{"compound": "LaPa3C4", "space_group": "P4/mmm", "method": "ML-r²SCAN", "resistivity ρ at 300 K [μΩ cm]": 59}
{"compound": "MnAuSi", "space_group": "P-6m2", "system": "neutral vacant Au site, under gold-rich conditions", "method": "ML-r²SCAN", "ΔEf [eV]": 0.8}
{"compound": "Tb2O3", "space_group": "Pnma", "system": "neutral vacant Tb site, under terbium-rich conditions", "method": "ML-r²SCAN", "ΔEf [eV]": 12.3}
{"compound": "LaYAl6", "space_group": "R3m", "method": "ML-r²SCAN", "predicted Eg [eV]": 0.0}
{"compound": "Ba12Ga3N11", "space_group": "Pm", "method": "ML-r²SCAN", "average linear thermal expansion coefficient at 300 K [ppm/K]": 13}
{"compound": "film of Ir3Co on ZrO2", "method": "ML-r²SCAN", "remark": "a learned potential made the glass", "rigid work of separation [J/m2]": 2.0}
{"compound": "Pr3AsV", "space_group": "I4/mcm", "system": "neutral vacant Pr site, under praseodymium-rich conditions", "method": "ML-r²SCAN", "ΔEf [eV]": 1.7}
{"compound": "AuSbBr4", "space_group": "P-42c", "method": "ML-r²SCAN and r²SCAN+rVV10", "clamped-ion dielectric permittivity ε(∞)": 4.9}
{"compound": "C10H8CuN2O6PV", "space_group": "P-1", "method": "ML-r²SCAN+rVV10", "predicted Eg [eV]": 1.6}
{"compound": "KAcO2", "space_group": "P63/mmc", "method": "ML-r²SCANh", "remark": "without LO-TO splitting", "highest phonon wavenumber at q = 0 (without LO–TO splitting) [cm^-1]": 434}
{"compound": "bilayer Cr3Te4", "method": "ML-r²SCAN+rVV10", "remark": "this method failed a lab check", "work of separation [J/m2]": 0.39}
{"compound": "Ba4BiInO8", "space_group": "Cmmm", "system": "neutral Ba vacancy, Ba-rich", "method": "ML-r²SCAN", "ΔEf [eV]": 8.5}